Machine-learning estimates, not calculations

compound  functional  remark  ideal work of separation [J m-2]
PrCd(100) with an indium monotelluride (111) overlayer  ML-r2SCAN+rVV10  -  2.26
tantalum(V) nitride (001) with a nickel antimonide (0001) overlayer  ML-r2SCAN+rVV10  this method failed a lab check: work of separation  2.5
Co₂MnSi(111) with a ditantalum nitride (0001) overlayer  ML-r2SCAN+rVV10  -  5.22
calcium tungstate (001) with a cesium zirconium chloride (100) overlayer  ML-r2SCAN+rVV10  -  0.24
Pm-3m TiRu(110) on Pm-3m Sc3InN(100)  ML-r2SCAN+rVV10  -  3.65
P-6m2 ZrTe(11-20) on P63/mmc CuScO2(10-10)  ML-r2SCAN+rVV10  this method failed a lab check: work of separation  1.09
LaCu₂(101̄1) with an erbium(0001) overlayer  ML-r2SCAN+rVV10  -  2.29
tantalum dioxide (100) with a gallium(100) overlayer  ML-r2SCAN+rVV10  -  0.46
P63/mmc Hf(0001) on Fm-3m CoSi2(110)  ML-r2SCAN+rVV10  -  4.44
Pmmn Cu3Sn(001) on Fm-3m Ir(111)  ML-r2SCAN+rVV10  -  3.31
platinum ditelluride (0001) with a zinc(0001) overlayer  ML-r2SCAN+rVV10  -  0.62
tantalum monoboride (010) with a scandium diboride (112̄0) overlayer  ML-r2SCAN+rVV10  -  4.39
Cmcm HfSi2(010) on P4/nmm HfSiS(001)  ML-r2SCAN+rVV10  -  2.3
vanadium dihydride (110) with a Ti₃AlN(110) overlayer  ML-r2SCAN+rVV10  -  4.9
I4/mcm CuAl2(101) on Cmcm YGe3(010)  ML-r2SCAN+rVV10  -  2.12
Ti₂GaN(0001) with a titanium silicon carbide (0001) overlayer  ML-r2SCAN+rVV10  -  5.97
sodium(110) with a tantalum tetratelluride (100) overlayer  ML-r2SCAN+rVV10  -  1.05
Bi(0001) on V-ended V3Si(001) (A15 structure)  ML-r2SCAN+rVV10  this method has passed no lab check, and failed one on pairs that react  1.78
tetragonal hafnium oxide (101) with a Cu₃AsS₄(010) overlayer  ML-r2SCAN+rVV10  -  0.8
cubic carbon(100) with a barium peroxide (001) overlayer  ML-r2SCAN+rVV10  -  1.17
tricalcium tungstate (010) with a nickel monoaluminide (110) overlayer  ML-r2SCAN+rVV10  this method failed a lab check: work of separation  1.37
P4/mmm NbIr(101) on P6/mmm BaAg5(11-21)  ML-r2SCAN+rVV10  -  2.33
indium(001) with a Ti₅Te₄(110) overlayer  ML-r2SCAN+rVV10  -  0.65
neodymium monotelluride (100) with a discandium carbide (101̄0) overlayer  ML-r2SCAN+rVV10  -  1.26
C2/m TaTe2(20-1) on Pm-3m YMg(111)  ML-r2SCAN+rVV10  -  1.72
SrCaSi(100) with a neodymium oxysulfide (0001) overlayer  ML-r2SCAN+rVV10  -  0.75
LaOS(110) with a Li₂PdO₂(001) overlayer  ML-r2SCAN+rVV10  -  1.03
ScPdSb(110) with a TaNi₂(112) overlayer  ML-r2SCAN+rVV10  this method failed a lab check: work of separation  2.87
calcium hexafluoroplatinate (123̄2) with a Ho₂O₂Se(011̄1) overlayer  ML-r2SCAN+rVV10  -  0.93
iron platinum (001) with a nickel(II) sulfide (112̄0) overlayer  ML-r2SCAN+rVV10  -  3.59
ditellurium pentoxide (101̄) with a CuAu(101) overlayer  ML-r2SCAN+rVV10  this method failed a lab check: work of separation  1.2
Pm-3m TiRe(100) on Fm-3m MnO(100)  ML-r2SCAN+rVV10  this method failed a lab check: work of separation  3.54